Output of a DFT surrogate (not simulated directly):

Task: estimate the ML-r²SCAN result for a neutral N vacancy defect in HfZrN$_2$ (R$\bar{3}$m, no. 166) (N-rich).
Answer: E$_f$ 3.62 eV

Task: estimate the ML model of the study of adsorption in HSE06 (starting from r²SCAN's structures) result for the (105) surface plane of Y$_4$HfN$_5$ (Immm, no. 71).
Answer: HSE06 adsorption energy of H -0.26 eV

Task: estimate the ML-r²SCAN result for Y$_6$Zn$_2$Hf (Fm$\bar{3}$m, no. 225).
Answer: ω$_p$ 2.04 eV

Q: What does ML-r²SCAN give for Ca$_2$In on a c-BN(001) substrate?
A: The specific interface energy γ$_i$ is 3.05 J/m^2.

Task: estimate the ML-r²SCAN+rVV10 with HSE06 band edges result for ML h-BN supported on MoSi$_2$(110) (remark: this method failed a lab check).
Answer: Schottky barrier to the conduction band 2.61 eV

Task: estimate the ML-HSE06 + SOC result for the InGaP (In content 81.25%)/Hg$_{0.0625}$Zn$_{0.25}$Cd$_{0.6875}$S$_{0.0625}$Se$_{0.9375}$ heterojunction, pseudomorphic on GaAs$_{0.125}$Sb$_{0.875}$(001) (remark: this method failed a lab check).
Answer: valence band discontinuity ΔE$_v$ (positive if higher in the first layer) 0.47 eV

Q: What does ML-HSE give for manganese disulfide (Pa$\bar{3}$, no. 205)?
A: The estimated energy gap is 2.19 eV.

Task: estimate the ML-r²SCAN result for Y$_4$MgAl$_6$O$_{16}$ (C2/m, no. 12).
Answer: bulk modulus B$_0$ 149 GPa

Q: What does ML-r²SCAN+U and HSE06 give for U(HCO$_2$)$_3$ (P2$_1$, no. 4)?
A: The optical dielectric constant is 2.97.

Q: What does ML-r²SCAN+rVV10 give for hexagonal Nb$_3$S$_4$(10$\bar{1}$0)/tetragonal Ba$_2$TiSi$_2$O$_8$(100) (remark: this method failed a lab check)?
A: The interface separation energy is 1.16 J/m^2.

Q: What does ML-HSE06 + SOC give for GaAs0.4375Sb0.5625/GaAs0.5Sb0.5 on In0.25Al0.75As(001) (remark: this method failed a lab check)?
A: The valence band discontinuity ΔE$_v$ (positive if higher in the first layer) is 0.08 eV.

Task: estimate the ML-r²SCAN with HSE06 band edges result for Ti3Ir on ZnO(10-10) (remark: this method failed a lab check).
Answer: Schottky barrier to the conduction band -0.25 eV